Estimates, from a fitted model

# ML-estimated average atomic volume [Å³]; ML-estimated melting point [K]; ML-estimated shear modulus [gigapascals]; ML-estimated total thermal conductivity [W/m·K]
Rb0.9Ag0.1MgF3, 14.1, 1176, 37.2, 2.6
CoS3PbFeO10, 12.9, 980, 32.0, 2.0
NaMg4H18SClO16, 9.4, 753, 20.0, 1.7
CdSbSe2Cl, 26, 861, 15.1, 0.66
Mn3As2H24Br8N12, 13.0, 513, 8.0, 1.1
Ti8Cl7O, 18.2, 1221, 29.1, 2.0
NaSmO2, 14.7, 2156, 53, 4.1
Rb2SeOF4, 19.0, 687, 9.1, 0.73
Na4Ga2Te5, 31, 885, 9.0, 0.9
SrCoTeP2O9, 13.0, 1231, 38.3, 1.5
Cd5Bi14O26, 16.4, 1169, 28.9, 1.4
AgGe2W2O12 (Ama2, no. 40), 14.0, 1124, 33.2, 2.8
Cs2SiH6, 18.3, 601, 7.0, 1.2
YMo6Se8, 20, 1591, 37.9, 1.5
SiW5Sn2, 16.4, 1986, 93, 11
Dy3Cd2Cl, 26, 1421, 30.2, 12